Estimated by a model fitted to DFT

film of Hf5Te4(110) on bcc W(110) by ML-predicted r2SCAN+rVV10 → interfacial work of separation 2.5 J m⁻²
film of YPd3(100) on Pd3Sn(111) by ML-predicted r2SCAN+rVV10 → interfacial work of separation 2.98 J m⁻²
Fm-3m KH(100) on Cmcm AgCuS(010) by ML-predicted r2SCAN+rVV10 → interfacial work of separation 0.3 J m⁻²
film of Nb5Te4(100) on YB6(111) by ML-predicted r2SCAN+rVV10 → interfacial work of separation 0.4 J m⁻²
film of Ni(100) on Pb(100) by ML-predicted r2SCAN+rVV10 → interfacial work of separation 2.66 J m⁻²
film of Sc5Si3(10-10) on TmAu(110) by ML-predicted r2SCAN+rVV10 → interfacial work of separation 2.39 J m⁻²
film of KZnF3(100) on Rb2CaH4(001) by ML-predicted r2SCAN+rVV10 → interfacial work of separation 0.56 J m⁻²
film of HfB2(11-20) on CaS(100) by ML-predicted r2SCAN+rVV10 (remark: this method failed a lab check: work of separation) → interfacial work of separation 1.15 J m⁻²
film of Li(100) on Nb4N5(100) by ML-predicted r2SCAN+rVV10 → interfacial work of separation 2.54 J m⁻²
film of Au(111) on TmAu(100) by ML-predicted r2SCAN+rVV10 → interfacial work of separation 3.26 J m⁻²
film of MnGa(001) on CoF2(101) by ML-predicted r2SCAN+rVV10 (remark: this method failed a lab check: work of separation) → interfacial work of separation 1.91 J m⁻²
film of hexagonal C(0001) on Cr3Si(111) by ML-predicted r2SCAN+rVV10 → interfacial work of separation 1.19 J m⁻²
film of AgYTe2(100) on LiCl(100) by ML-predicted r2SCAN+rVV10 → interfacial work of separation 0.17 J m⁻²
film of TiGe2(001) on BaH2(100) by ML-predicted r2SCAN+rVV10 (remark: this method failed a lab check: work of separation) → interfacial work of separation 1.46 J m⁻²
film of NdSb(100) on SiO2(001) (I-42d) by ML-predicted r2SCAN+rVV10 (remark: this method failed a lab check: work of separation) → interfacial work of separation 1.62 J m⁻²
film of LaRh(111) on hexagonal NbN(10-12) by ML-predicted r2SCAN+rVV10 → interfacial work of separation 3.44 J m⁻²
film of KZnF3(110) on KPrS2(10-14) by ML-predicted r2SCAN+rVV10 → interfacial work of separation 0.65 J m⁻²
film of Zr3Si(110) on Cs(110) by ML-predicted r2SCAN+rVV10 → interfacial work of separation 0.81 J m⁻²
film of LiZnN(110) on cubic CuI(110) by ML-predicted r2SCAN+rVV10 → interfacial work of separation 0.89 J m⁻²
P6/mmm YGa2(10-11) on Pnma ScAlO3(100) by ML-predicted r2SCAN+rVV10 (remark: this method failed a lab check: work of separation) → interfacial work of separation 1.35 J m⁻²
film of Ru(0001) on Nb3Ge(111) by ML-predicted r2SCAN+rVV10 → interfacial work of separation 4.49 J m⁻²
film of PdSi(101) on TlInSe2(100) by ML-predicted r2SCAN+rVV10 (remark: this method failed a lab check: work of separation) → interfacial work of separation 0.74 J m⁻²
film of CaO(100) on Ba2PCl(10-14) by ML-predicted r2SCAN+rVV10 → interfacial work of separation 0.57 J m⁻²
film of WC(11-20) on LaFeO3(110) by ML-predicted r2SCAN+rVV10 (remark: this method failed a lab check: work of separation) → interfacial work of separation 2.57 J m⁻²